{"compound": "ferroelectric orthorhombic zirconia", "system": "N atom occupying an O lattice site (NO)", "method": "ML-r²SCAN with HSE06 band edges", "remark": "further charges may be stable", "donor level (+1/0) above Ev [eV]": 1.87}